# ML estimates for real and hypothetical materials (not calculations)

Eu2Br5 in C2/c
functional: ML-r2SCAN+rVV10
magnetisation μ_0M: 0.848 T

Rb4Be3O5 in C2/c
functional: ML-r2SCAN shifted to the HSE06 gap
Δn (long-wavelength limit): 0.0237

MgTm2V2O8 in C2
functional: ML-r2SCAN+U
C13: 98 GPa

CaLa3Sb8 in R3m
functional: ML-r2SCAN meta-GGA
CIELAB lightness L*: 75.3

HfRh3Al2 in P4/mmm
functional: ML-r2SCAN meta-GGA
D_calc: 10.4 g/cm^3

H6W2C5Se2O5 in P-1
functional: ML-r2SCAN+rVV10
ΔE(VB1–VB2): 0.101 eV

Mg4Ca2Bi in P4/nmm
functional: ML-r2SCAN meta-GGA
product of resistivity and electron mean free path along the least favourable axis: 40.1 ×10⁻¹⁶ Ω m²

Cu3Al4 in Ia-3d
functional: ML-r2SCAN meta-GGA
transverse elastic wave velocity v_t: 3.45 km s⁻¹